Properties predicted by machine learning (not first-principles results):

* C6H12Cl2GeTe2 (Cmc21), (010)-oriented surface, from the bulk band edges: ML-r2SCAN+rVV10 ionization potential (IP) 4.42 eV